Estimates, from a fitted model

# ML-estimated band gap [eV]; ML-estimated thermal conductivity [W/mK]; ML-estimated bulk modulus [gigapascals]; ML-estimated shear modulus [gigapascals]; ML-estimated elastic modulus E [gigapascals]
Ag$_{0.25}$Rb$_{0.75}$InO$_{2}$ 2.92, 2.53, 90, 34.6, 91
K$_{0.6}$Rb$_{0.4}$Cl 8.22, 2.64, 17.3, 8.6, 21.8
Li$_{0.5}$Zn$_{0.41}$Si$_{1.5}$Ga$_{0.59}$N$_{3}$ 4.83, 9.8, 180, 111, 273
K10Na3ZnB3As8 1.75, 1.00, 18.3, 9.1, 22.9
DyV$_{0.9}$P$_{0.1}$O$_{4}$ 3.68, 6.7, 133, 52, 137
Tb$_{4}$Hf(SO)$_{4}$ 2.19, 1.88, 115, 58, 147
GeCaPO 1.96, 4.91, 62, 35.9, 92
K$_{3}$ErAs$_{2}$S$_{8}$ 2.25, 1.02, 18.8, 10.0, 25.1